Rough figures, taken from calculations and perturbed at random

approximate HSE06 run on HfO2 (Pca21), first-neighbour pair formed by H at an interstitial site and interstitial H finished: ε(0/-2) − E_V = 3.77 eV